Neural-network predictions for possibly hypothetical materials (not calculations).

* BiAsSe3 (100) in P21/c, No. 14: ML-r2SCAN+rVV10 specific surface energy 0.24 J/m²
* thorium digermanide (10-10) in P6/mmm, No. 191: ML-r2SCAN+rVV10 specific surface energy 1.09 J/m²
* Lu6SeO12 in R-3, (0001) surface: ML-DFT (r2SCAN) specific surface energy 0.94 J/m²
* ZnCd2 (11-22) in P6/mmm, No. 191: ML-r2SCAN+rVV10 specific surface energy 0.68 J/m²
* Sn3P4 in I-42m, (101) surface: ML-r2SCAN+rVV10 specific surface energy 0.72 J/m²
* CaCd2 (10-11) in P6/mmm, No. 191: ML-DFT (r2SCAN) specific surface energy 0.69 J/m²
* K2SrTi10O22 in Cm, (11-1) surface: ML-DFT (r2SCAN) specific surface energy 0.85 J/m²
* SrMgBi2 (001) in I4/mmm, No. 139: ML-DFT (r2SCAN) specific surface energy 0.63 J/m²
* tungsten hemiboride (112) in I4/mcm, No. 140: ML-DFT (PBEsol) specific surface energy 3.68 J/m²
* LiAuO2 (100) in P21/c, No. 14: ML-DFT (r2SCAN) specific surface energy 0.52 J/m²
* CaPtAl6 (001) in P4/mmm, No. 123: ML-DFT (r2SCAN) specific surface energy 1.20 J/m²
* Li3Si8Sn4Ru3 (001) in P4/nmm, No. 129: ML-DFT (r2SCAN) specific surface energy 0.42 J/m²